Estimates, from a fitted model

Columns: ML-estimated lattice constant a [nm]; ML-estimated bulk modulus K [gigapascals]; ML-estimated characteristic Debye temperature [K]
HfSb [Fm3̄m, #225] is 0.446 100 243
LuO [Pm3̄m, #221] is 0.422 170 350
YAsPt [F4̄3m, #216] is 0.583 130 271
CsLaSe₂ [R3̄m, #166] is 0.447 34 188
Ba₃ZnBrO₆F [P6₃/mmc, #194] is 0.72 61 285
Ce₃InCoS₇ [P6₃, #173] is 1.03 59 261
Ca₂EuSbO₆ [Fm3̄m, #225] is 0.82 140 463
ErFe₁₁HPd [I4/mmm, #139] is 0.92 140 372